* Sb0.08S0.92 glass: ML-r2SCAN+rVV10 (remark: a learned potential made the glass) material density 2.36 g/cm3
* GaPd2Mg in Fm-3m, (110) facet: ML-RPBE DFT-RPBE adsorption energy E_ads of H -0.26 eV
* In0.25Ga0.75As0.75Sb0.25/InAlAs (In fraction 0.3125) interface grown on InP(001): ML-HSE06+SOC (remark: this method failed a lab check) valence band lineup (In0.25Ga0.75As0.75Sb0.25 measured from In0.3125Al0.6875As) 0.56 eV
* SnO2(100) [P42/mnm]/RbCl(100) [Fm-3m] heterostructure: ML-r2SCAN+rVV10 with HSE06 band edges valence band lineup (SnO2 measured from RbCl) -0.39 eV
* WN(0001) [P-6m2]/AuBr(001) [P42/ncm]: ML-r2SCAN+rVV10 with HSE06 band edges (remark: this method failed a lab check) electron Schottky barrier 2.04 eV
* monolayer BiOCl on MoSi2(110): ML-r2SCAN+rVV10 with HSE06 band edges (remark: this method failed a lab check) electron Schottky barrier -0.45 eV
* HgCdSe (Hg fraction 0.5)/Al0.625Ga0.375As0.4375Sb0.5625 interface grown on ZnTe(001): ML-HSE06+SOC (remark: this method failed a lab check) valence band lineup (Hg0.5Cd0.5Se measured from Al0.625Ga0.375As0.4375Sb0.5625) -0.65 eV
* BaYGaS4 in P21/m: ML-r2SCAN+rVV10 conduction-band effective mass 0.62 m0
* BeCd2Se3 in Imm2, Li_Be center: ML-DFT-HSE06 (remark: further charges may be stable) ε(+/0) − E_v 0.05 eV
* amorphous Si0.5B0.5O1.5N0.17 on 4H-SiC: ML-r2SCAN with hybrid band edges (remark: a learned potential made the glass; this method failed a lab check) conduction band lineup (Si0.5B0.5O1.5N0.17 measured from 4H-SiC) 3.38 eV
* PtSn4 contact to SiGe(110): ML-DFT-r2SCAN specific interface energy γ_i 0.67 J m⁻²
* In16BiAs15 in I-43m: ML-r2SCAN+rVV10, quasi-harmonic to first order average linear CTE at 300 K (r2SCAN) 4.9 ppm/K
* AuGaSe2 in Cc: ML-DFT-r2SCAN bulk modulus 26.1 GPa
* P4/mmm TaRu(101) on Fm-3m TbTe(100): ML-r2SCAN+rVV10 (remark: this method failed a lab check) ideal work of separation (W_sep) 2.19 J m⁻²
* SnNbSe2 in P63/mmc: ML-DFT-r2SCAN intrinsic resistivity at 300 K 46.4 micro-ohm cm
* SnCdTe2 in R3m, (0001) facet: ML-r2SCAN+rVV10 surface energy σ 0.28 J m⁻²
* SrB2O4 in P21/c, (11-3) surface: ML-r2SCAN+rVV10 surface energy σ 1.00 J m⁻²
* WCu2O6 in P31m: ML-r2SCAN+U formation energy from the elements -1.20 eV per atom
* RhGe in P213, Rh–Ge antisite pair, charge: 0: ML-DFT-r2SCAN close anti-site pair energy 2.93 eV
* BaZn(BO3)F in P-6, interstitial H, in the growth that favours it most: ML-r2SCAN with HSE06 band edges (remark: further charges may be stable) formation energy with the Fermi level at midgap 1.24 eV
* ZnCu4Ir in Cmmm, (041) facet: ML-DFT-r2SCAN WF 4.62 eV
* Mg15BaC8 in F-43m, (221) facet, from the bulk band edges: ML-DFT-HSE06 E_vac − E_VBM 3.26 eV
* Pt3CuB2 in C2/m, (001) facet: ML-DFT-r2SCAN WF 4.82 eV
* 1L-ZrSe2/Bi(01-12): ML-r2SCAN+rVV10 with HSE06 band edges (remark: this method failed a lab check) electron Schottky barrier 0.24 eV
* Al3Rh2Ti in P4/mmm, (103) facet: an ML model of the study of adsorption in HSE06 (starting from r2SCAN's structures) energy of chlorine adsorption with the Heyd–Scuseria–Ernzerhof (HSE06) functional -2.10 eV
* Rh(110) [Fm-3m] on Mg3NF3(100) [Pm-3m]: ML-r2SCAN+rVV10 (remark: this method failed a lab check) ideal work of separation (W_sep) 1.60 J m⁻²
* Mg2CuLiTe3 in Cmcm: ML-DFT-r2SCAN conduction-band effective mass 0.37 m0
* Ti2Zn3O7 in Cmc21: ML-DFT-r2SCAN effective hole mass 3.16 m0
* amorphous As4Se72Te24: ML-r2SCAN+rVV10 (remark: a learned potential made the glass) elastic modulus 14.1 GPa
* amorphous Si44Al32Y24 oxide: ML-r2SCAN+rVV10 (remark: a learned potential made the glass) material density 3.30 g/cm3
* Cu(111) [Fm-3m]/AgGaS2(110) [I-42d]: ML-r2SCAN+rVV10 with HSE06 band edges (remark: this method failed a lab check) electron Schottky barrier 0.68 eV
* Cu4V10Nb6C15 in C2/m: ML-DFT-r2SCAN predicted E_g 0.00 eV